Estimates from a network trained on simulations (not simulated directly):

With ML-DFT (r2SCAN), we obtain for Li2CaMgCl6 (R3) a K0 of 33.6 GPa.
Calculations on TiBO2 (I-4m2) with ML-DFT (r2SCAN) yield a K0 of 210 GPa.
With ML-DFT (r2SCAN), we obtain for Bi9Sc6Ga8IrO36 (P2) a K0 of 124 GPa.
With ML-DFT (r2SCAN), we obtain for Cu2InO4 (Fd-3m) a K0 of 173 GPa.